A fitted model's guesses (not calculations):

Crystal	Space group	Functional	Remark	Result
Ba4AuO	P21/m	ML-HSE06	-	estimated bandgap 0.00 eV
HfO2 covered by Ir3Fe	-	ML-r2SCAN	a learned potential made the glass; this method failed a lab check	eWF 4.66 eV
Ho2ZnO4	C2/m	ML-r2SCAN	-	hole effective mass 2.26 m0
interface between W(110) and SiC(110) (zinc blende type)	-	ML-r2SCAN+rVV10	this method failed a lab check	work of separation W_sep 4.24 J m⁻²
TbB3O6	Ibam	ML-DD-r2SCANH with spin-orbit coupling	4f levels left out	estimated bandgap 8.80 eV
CaLaSiI3	P3m1	ML-r2SCAN+D4	-	E_form -1.43 eV atom⁻¹
SrH2	Fm-3m	ML-HSE06 with spin-orbit coupling where it matters, averaged at 300 K, over all directions	-	direction-averaged hole mass from HSE06 0.48 m0
CaMg2 contact to Ge(111)	-	ML-r2SCAN	-	specific interface energy γ_i -0.52 J m⁻²